Surrogate-model predictions

crystal, symmetry, system, theory, result
wurtzite GaN, -, Hf occupying one Ga site in the first coordination shell of one Fe atom in place of a host Ga atom, ML-estimated HSE06, binding energy of the pair in charge state 0 0.7 eV
diamond (C), -, Pt on C's site next to interstitial K, ML-HSE06, defect-pair binding energy for Pt_C(+1) + K_i(+1) → Pt_C–K_i(+2) -0.18 eV
cubic BN, -, nearest-neighbour configuration of Cl substituting for N and Li at an interstitial site, surrogate HSE06, complex binding energy for total charge -1 1.79 eV
sapphire (Al2O3), -, cadmium in place of one aluminum atom next to a vacant oxygen site, ML-HSE06, binding energy (positive if they attract) (between neutral defects) 4.57 eV
zinc-blende InP, -, B_In-V_P complex, ML-HSE06, stabilization energy of the pair in B_In(0) + v_P(+3) → B_In–v_P(+3) 0.45 eV
baddeleyite-type HfO2, -, Sr-on-Hf substitution immediately neighbouring Cu occupying one Hf site, estimated HSE06, pair binding energy at total charge 0 1.51 eV
2H-MoS2, P63/mmc, F interstitial beside substitutional La on the Mo sublattice, estimated HSE06, fixed-charge binding energy (q = 0) 1.14 eV
m-ZrO2, -, 1NN complex of an interstitial O atom with substitutional Zn on the Zr site, ML-HSE06, binding energy (positive if they attract) (Zn_Zr(-2) + O_i(-2) → Zn_Zr–O_i(-4)) -0.4 eV